Estimates, from a fitted model

Each compound, then its ML-estimated static dielectric constant
Dy2 Ge1 O9 Ti2: 23
Sr2Mg0.2Zn0.8Ge2O7: 9
Cl5 Si1: 3.2
Ba2InTa0.9Nb0.1W0.02O6.06: 27
Ca0.79Sr0.21MnO3: 36
I3 Sc1: 7.4
Ca6SnO8: 11
Br2 O2 W1: 10
Cl1 Cs3 Mo2 O7: 6.9
Sc2PdSeO4 [Pbcm]: 16
Nd2MnNiSe0.1O5.9 [#14]: 18
As2 Nd2 O11 Pm2: 16
NaBSe4Cl4O12: 5.3
O8 P2 Si1 Sr1: 7.6
BaFeO2: 17
B3 Ba4 Nd1 O10: 12